Estimates for ideal, clean interfaces

ML-estimated r²SCAN+rVV10 run on Ni3Ge(110) (Pm-3m)/Bi12GeO20(110) (I23) junction (remark: this method failed a lab check: work of separation) finished: work of separation per unit area = 1.7 J m⁻²
ML-estimated r²SCAN+rVV10 run on Au(111) (Fm-3m)/Mo2B(001) (I4/mcm) junction finished: work of separation per unit area = 3.6 J m⁻²
ML-estimated r²SCAN+rVV10 run on Ag3Sn(021) (Pmmn)/Ti3Al(10-10) (P6_3/mmc) junction finished: work of separation per unit area = 3.1 J m⁻²
ML-estimated r²SCAN+rVV10 run on ThTe(100) (Pm-3m)/AgLaOS(102) (P4/nmm) junction (remark: this method failed a lab check: work of separation) finished: work of separation per unit area = 2.6 J m⁻²
ML-estimated r²SCAN+rVV10 run on P-3m1 HfTe2(0001) on Im-3m Li(110) finished: work of separation per unit area = 1.2 J m⁻²
ML-estimated r²SCAN+rVV10 run on MoB(001) (I4_1/amd)/PtGeSe(010) (Pca2_1) junction (remark: this method failed a lab check: work of separation) finished: work of separation per unit area = 1.7 J m⁻²
ML-estimated r²SCAN+rVV10 run on Os(0001) (P6_3/mmc)/ZnGeP2(100) (I-42d) junction (remark: this method failed a lab check: work of separation) finished: work of separation per unit area = 2.8 J m⁻²
ML-estimated r²SCAN+rVV10 run on Pt2Si(112) (I4/mmm)/Si3Ge(112) (P-4m2) [diamond structure (110)] junction (remark: this method failed a lab check: work of separation) finished: work of separation per unit area = 2.9 J m⁻²
ML-estimated r²SCAN+rVV10 run on Co2Si(001) (Pnma)/MoO2(10-1) (P2_1/c) junction finished: work of separation per unit area = 2 J m⁻²
ML-estimated r²SCAN+rVV10 run on MgWO4(010) (P2/c)/RbCl(110) (Fm-3m) junction finished: work of separation per unit area = 0.4 J m⁻²
ML-estimated r²SCAN+rVV10 run on Pd2Si(10-10) (P-62m)/Nb5B6(010) (Cmmm) junction finished: work of separation per unit area = 4.1 J m⁻²
ML-estimated r²SCAN+rVV10 run on Nd2O2Se(01-11) (P-3m1)/MgGeP2(001) (I-42d) junction finished: work of separation per unit area = 0.8 J m⁻²
ML-estimated r²SCAN+rVV10 run on P42/nmc ZrO2(100) on R-3m Bi2Te2Se(0001) finished: work of separation per unit area = 0.5 J m⁻²
ML-estimated r²SCAN+rVV10 run on V(110) in contact with MoO2(010) (tugarinovite type) (remark: this method has passed no lab check, and failed one on pairs that react) finished: interface separation energy = 4.7 J m⁻²
ML-estimated r²SCAN+rVV10 run on P63/mmc Ru(10-11) on P4/mbm RbAlF4(100) (remark: this method failed a lab check: work of separation) finished: work of separation per unit area = 0.5 J m⁻²
ML-estimated r²SCAN+rVV10 run on Co2MnSn(110) (Fm-3m)/CoCr2O4(110) (Fd-3m) junction (remark: this method failed a lab check: work of separation) finished: work of separation per unit area = 2.1 J m⁻²